Estimates from a network trained on simulations for known or invented materials

ML-r²SCAN + spin-orbit coupling predicts that F2 H8 N2 O2 Si16 [P2_1] has a CB spin splitting of 0.0 meV.